Machine-learning estimates (not calculations).

At the ML-HSE06 + spin-orbit coupling level, Al0.1875Ga0.8125As0.8125P0.1875/In0.5Al0.5As0.0625P0.9375 on GaAs(001) (remark: this method failed a lab check) shows a valence band lineup (Al0.1875Ga0.8125As0.8125P0.1875 measured from In0.5Al0.5As0.0625P0.9375) of 0.55 eV.
According to ML-r2SCAN+rVV10, without spin-orbit coupling, over all directions, InGdSe3 (#169) has a CBM effective mass of 1.59 m₀.
At the ML-r2SCAN level, SiGe(110) with a NbPd3 overlayer shows an interfacial energy γ of 0.07 J/m².
According to ML-r2SCAN+U, HoMn4In2BiO12 (R3) (remark: without LO-TO splitting) has an ω_max(Γ) of 597 cm^-1.
According to ML-r2SCAN, CsK2Rb4AgF8 (#146) (temperature: 300) has an average lattice thermal conductivity κ_L at room temperature without isotope scattering (Boltzmann transport equation, r2SCAN) of 0.74 W/(m·K).
According to ML-HSE06 + spin-orbit coupling, the MgxZn1−xO (x = 0.125)–In0.0625Al0.6875Ga0.25N heterointerface, pseudomorphic on Al0.25Ga0.75N(0001) (remark: this method failed a lab check) has a conduction band lineup (In0.0625Al0.6875Ga0.25N measured from Mg0.125Zn0.875O) of 0.82 eV.
According to ML-r2SCAN+rVV10, HgAl2S4(100) (#82) has an ionization potential (IP) of 6.66 eV.
At the ML-r2SCAN level, Ba5Bi2Te (#8) shows a ρ(300 K) of 170 μΩ-cm.
According to an ML model of the study of adsorption in HSE06 (starting from r2SCAN's structures), the (031) surface of ZrSi2Se5 (Ibam) has a HSE06 adsorption energy of HCOO of -0.69 eV.
At the ML-r2SCAN+rVV10 level, non-crystalline Ta11.9Nb11.6Bi7O69.4 (remark: a learned potential made the glass) shows a density ρ of 6.53 g/cm3.
At the ML-r2SCAN+rVV10 with HSE06 band edges level, wurtzite-stannite Cu2MgSiSe4(010) on top of rhombohedral GaF3(0001) shows a valence band lineup (Cu2MgSiSe4 measured from GaF3) of 5.64 eV.
At the ML-r2SCAN+rVV10 with HSE06 band edges level, interstitial Zn in MgZn3Se4 (Cmc21) (remark: further charges may be stable) shows a donor level (+/0) above E_v of 2.14 eV.
According to ML-r2SCAN, Li4Al6Ga18Ir9Rh3 (#1) has a shear modulus of 67 GPa.
At the ML-HSE06 level, MgSi4C4(0001) (#166) (from the bulk band edges) shows an ionization potential (IP) of 3.47 eV.
At the ML-r2SCAN level, Cs2PaUO6 (#225) shows a predicted band gap E_g of 1.74 eV.
According to ML-r2SCAN+rVV10 with HSE06 band edges, the Te_i defect in Ge2TeS (#6) (at the defect's most favorable μ limit) (remark: further charges may be stable) has a defect formation energy at mid-gap of 1.79 eV.